However they are worded, all statements below give machine-learned estimates of the named method's results, not calculations or measurements. Some random noise has been added.

For the incremental binding energy (separate cluster and interstitial minus the combined complex, all neutral) of Si (Fd-3m) containing an interstitial Li atom attached to the B4V complex, ML-HSE06 yields about 2.0 eV.
In the case of Te occupying one C site next to the Te_C substitutional defect in 4H-SiC, the binding energy (separated minus paired, all defects neutral) from ML-HSE06 is 0.0 eV.
Note on a film of Au(001) on delafossite-type PtCoO2(01-12) with 8.1e14 O atoms per square centimetre at the interface (remark: this method has passed no lab check, and failed one on pairs that react): relaxed separation work with ML-r2SCAN+rVV10 is about 1.4 J/m².
With the ML-r2SCAN functional, the work of adhesion (energy per area to part the interface into relaxed surfaces, leaving the impurity where the energy is lower) for the Re(0001)-on-HfO2(101) (tetragonal zirconia structure) interface carrying B at 6.7 atoms per nm² (remark: not checked against measurements) works out to 1.37 J/m².
The ML-r2SCAN result for the segregation energy (dopant energy at the best interface site minus that inside the semiconductor) of the Ni2Ge/Si(110) heterointerface hosting substitutional S on the Si site (remark: an idealized interface) is -2.27 eV.
We consider a complex of Ti at an interstitial site and Ru substituting for Zn at nearest-neighbour separation in zinc-blende ZnTe, for which the ML-HSE06 pair binding energy (neutral charge states, negative if unbound) is 2.47 eV.
Within the ML-HSE06 approximation, the complex binding energy (sum of the two neutral formation energies minus that of the neutral pair) for one W atom in an interstitial position and Al on the Si sublattice on neighbouring sites in SiGe (F-43m) takes the value 1.4 eV.
What does ML-r2SCAN give for the energy of segregation (dopant at the optimal interface site minus dopant in the semiconductor) of Pt at an interstitial site where NbC (rock salt) meets Si(001) (remark: an idealized interface)? about -3.19 eV.
For rutile SnO2 containing the Si-on-O substitution and a vacancy left by a missing O atom as nearest neighbours (remark: all defects neutral), the pairwise binding energy at the ML-HSE06 level of theory is 1.6 eV.
We consider a vacancy decorated with one N and one Sn on adjacent substitutional sites in silicon (remark: all defects neutral), for which the ML-HSE06 total vacancy-dopant binding energy is 4.0 eV.
